Estimates from a network trained on simulations for materials that may not exist.

Q: What does ML-r²SCAN+rVV10 give for ordered La2Zn0.75Cd0.25S4 (Pnma)?
A: The mean sound speed is 2.87 km/s.